A fitted model's guesses for materials that may not exist (not first-principles results)

[ML-PBEsol+U] Co4SiO8 in F-43m: low-frequency dielectric constant = 10
[ML-r²SCAN+rVV10] glassy Ti0.84Bi0.16O1.92 (remark: a learned potential made the glass): mass density ρm = 4.9 g/cm³
[ML-r²SCAN+rVV10 with HSE06 band edges] P63/mmc Ti2AlN(10-10) on R-3m CuGaO2(01-12) (remark: this method failed a lab check): electron injection barrier = 0.6 eV
[ML-DFT-r2SCAN] CeCo9Al2 in P4/mbm: predicted Eg = 0.0 eV
[ML-r²SCAN+rVV10] Pm-3m ScAl3(100) on R-3m Sr2NI(10-14) (remark: this method failed a lab check): work of separation W_sep = 1.1 J/m2
[an ML model of the study of adsorption in HSE06 (starting from r²SCAN's structures)] Ti3Fe9B2C2 in P63mc, (10-10) surface: Ead of H using HSE06 = -1.1 eV
[ML-DFT-r2SCAN] Pt4Pd3Co12Zn6Zr3 in P4/mmm: predicted Eg = 0.0 eV
[ML-DFT-r2SCAN] Cs5SiSb3 in P21/c: modulus of rigidity (G) = 6 GPa